Machine-learning estimates, not calculations

Within ML-predicted HSE06, a complex of Cl in place of one O atom and the Ge vacancy in rutile GeO2 [P42/mnm] is found to have an equilibrium binding energy at the conduction band's bottom of 3.34 eV. Si on C's site next to interstitial C in C [Fd-3m] was studied in ML-HSE06, where its association energy for Si_C(0) + C_i(-1) → Si_C–C_i(-1) equals 2.11 eV. Within ML-predicted HSE06, the +3 state of the interstitial La atom in fluorite CaF2 is found to have a migration enthalpy of 3 eV. Hf on the Ti sublattice in the first coordination shell of the Zr_Ti substitutional defect in anatase TiO2 was studied in estimated HSE06, where its pair binding energy for a Fermi level at the host's own trapped hole's level equals -0.05 eV. Within ML-HSE06, Mn migration by the vacancy mechanism in Ga2O3 [C2/m] (β-phase, on Ga's site, paired with a vacancy of Ga, charge +1) is found to have a migration barrier of 2.62 eV. Strontium in place of one aluminum atom paired with tantalum in place of one aluminum atom in wurtzite AlN was studied in ML-predicted HSE06 (remark: shallow levels aren't counted), where its +1/0 level, VBM-referenced equals 4.1 eV. Within ML-HSE06, the F_O-Li_i complex in wurtzite ZnO [P63mc] is found to have a binding energy associated with F_O(+1) + Li_i(+1) → F_O–Li_i(+2) of -0.54 eV. N substituting O and migrating via a O vacancy in charge state -1 in ZrO2 [P42/nmc] (tetragonal) was studied in ML-r2SCAN, where its diffusion barrier equals 2.29 eV.